crystal & symmetry & system & functional & remark & result \\
\hline
W$_2$TiO$_6$ & Pnnm, no. 58 & - & ML-HSE & - & shear modulus G 102 GPa \\
AlCoGeO5 & Pmm2 & - & ML-HSE06 with spin-orbit coupling where it matters, over all directions & - & m$_e$* 1.6 m_e \\
In(101) on Si-ended La2SiO5(010) (X1 oxyorthosilicate structure) & - & - & ML-r2SCAN+rVV10 & this method failed a lab check & reversible work per unit area to separate the interface into two free surfaces 0.6 J/m² \\
AgBiOSe & Pca2$_1$, no. 29 & - & ML-HSE & - & predicted bandgap 1.4 eV \\
BaZr2Si2O9 & P-3m1 & Ba on Si's site, in the growth that favours it most & ML-r2SCAN with HSE06 band edges & further charges may be stable & defect formation energy at mid-gap 4.6 eV \\
bilayer FeTl2S4 & - & - & ML-r2SCAN+rVV10 & this method failed a lab check & energy per unit area required to separate the layers 0.35 J/m² \\
Fe$_2$TaZn & Fm$\bar{3}$m, no. 225 & neutral Zn-site vacancy, Zn-rich & ML-r²SCAN & - & formation energy E$_f$ 1.9 eV \\
Sb$_4$(P$_2$S$_6$)$_3$ & P$\bar{1}$, no. 2 & Cl dopant on a S site & ML-HSE & further charges may be stable & (+/0) charge transition level above the VBM 1.8 eV \\
Zr$_9$Mo$_4$B & Pmm2, no. 25 & - & ML-r2SCAN+rVV10, quasi-harmonic to first order & - & r²SCAN orientation-averaged coefficient of linear thermal expansion at 300 K 6 ppm/K \\
ZnTe/In$_{0.125}$Ga$_{0.875}$As$_{0.6875}$Sb$_{0.3125}$ heterojunction, coherently strained to (001)-oriented CdSe & - & - & ML-HSE06+SOC & this method failed a lab check & CBM of In$_{0.125}$Ga$_{0.875}$As$_{0.6875}$Sb$_{0.3125}$ relative to ZnTe -1.2 eV \\
Y$_4$Ti$_3$O$_{12}$ & I4$_1$md, no. 109 & temperature: 300 & ML-r²SCAN & - & isotropic average of the lattice thermal conductivity tensor at 300 K without isotopic disorder (phonon Boltzmann equation, r2SCAN meta-GGA) 2.3 W/m-K \\
TiZrSi(133) slab & Fddd, no. 70 & - & ML-r²SCAN & - & work function Φ 3.9 eV \\
MgTa6Nb5Ag & Fmm2 & - & ML-r2SCAN+rVV10 & - & formation enthalpy 0.1 eV/atom \\
amorphous Hf$_{0.37}$Si$_{0.27}$La$_{0.22}$Te$_{0.14}$O$_{1.89}$ & - & - & ML-r2SCAN+rVV10 & a learned potential made the glass & ρ 6.2 g cm⁻³ \\
RbF & Fm$\bar{3}$m, no. 225 & - & ML-r²SCAN & - & clamped-ion dielectric permittivity ε(∞) 2.0 \\
Sc$_9$In$_4$SiN$_6$ & P4/mbm, no. 127 & - & ML-r²SCAN & - & predicted bandgap 0.0 eV \\